A fitted model's guesses for known or invented materials:

When the (120) surface of Al3SiCN3 [Pmn21] is calculated with ML-RPBE, the ΔE_ads(CH3) at the RPBE level is 0.2 eV.
When the (101) face of Ba5Cu5Ag4P6Pd5 [I-4m2] is calculated with ML-BEEF-vdW, on RPBE's structures, the ΔE_ads of O* (DFT, BEEF-vdW) is -0.3 eV.
When the (112) face of TiNi3 [I4/mmm] is calculated with ML-RPBE, the ΔE_ads(OOH) at the RPBE level is 2.5 eV.
When the (112) face of BaCu3Ga2 [Cmmm] is calculated with ML-RPBE, the N adsorption energy (RPBE) is 0.3 eV.
We ran ML-RPBE on the (10-11) surface of Nb5CBi3 [P63/mcm] and found that its C adsorption energy (RPBE) is 1.7 eV.
When the (131) surface of BaLaCuTeSe2 [Cmcm] is calculated with an ML model of the study of adsorption in HSE06+D4 (starting from r2SCAN+rVV10's structures), the HSE06-D4 Ead of H is 0.9 eV.
When the (101) surface of CaBi4 [Pnma] is calculated with an ML model of the study of adsorption in HSE06 (starting from r2SCAN's structures), the adsorption energy E_ads of S at the HSE06 level is -0.8 eV.
We ran ML-r2SCAN on the (001) face of Pd5Rh10Au3 [P4/mmm] and found that its DFT-r2SCAN adsorption energy of atomic oxygen is 2.3 eV.
We ran ML-r2SCAN on the (210) surface of Ir2CrIn [Fm-3m] and found that its DFT-r2SCAN adsorption energy of atomic oxygen is -0.5 eV.
We ran an ML model of the study of adsorption in HSE06+D4 (starting from r2SCAN's structures) on the (0001) face of CuNb4O8 [P63/mmc] and found that its HSE06-D4 Ead of H is -0.3 eV.
We ran ML-RPBE on the (100) face of BaZrN2 [Cmce] and found that its ΔE_ads(H2O) at the RPBE level is -0.6 eV.
We ran ML-RPBE on the (210) face of Cs2NiAlGe2 [P-4m2] and found that its N adsorption energy (RPBE) is 0.1 eV.
When the (10-10) face of TaVSiC [P-3m1] is calculated with ML-BEEF-vdW, on RPBE's structures, the ΔE_ads of H* (DFT, BEEF-vdW) is -0.3 eV.
We ran ML-RPBE on the (10-10) face of ReRh3 [P63/mmc] and found that its N adsorption energy (RPBE) is -0.5 eV.
When the (110) face of Al2GeTe [I-42d] is calculated with an ML model of the study of adsorption in HSE06 (starting from r2SCAN's structures), the E_ads of CO (HSE06) is -0.5 eV.
We ran an ML model of the study of adsorption in HSE06+D4 (starting from r2SCAN's structures) on the (0001) face of BC6N [R3m] and found that its HSE06-D4 Ead of S is -0.2 eV.